Neural-network predictions (not simulated directly).

ML-r2SCAN+rVV10 with HSE06 band edges run on zirconium (0001) on top of yttrium orthoaluminate (100) finished: n-type barrier height = 2.47 eV
ML-r2SCAN+rVV10 with HSE06 band edges run on ruthenium (0001) on top of barium tungstate (001) finished: n-type barrier height = 2.04 eV